Estimates, from a fitted model

Columns: ML-estimated formation enthalpy [eV/atom]; ML-estimated bulk modulus [gigapascals]
SbBr5 = -0.47 7.8
RbZnCl3 = -1.84 15.6
Tm2Fe14Mn3 (R-3m) = -0.05 129
HfSe = -1.28 141
phosphorus(V) sulfide = -0.24 10.4
Tl2SiCl6 (Fm-3m) = -1.31 17.2
MgGe2 = -0.12 54
Cu8GeTe6 = -0.14 57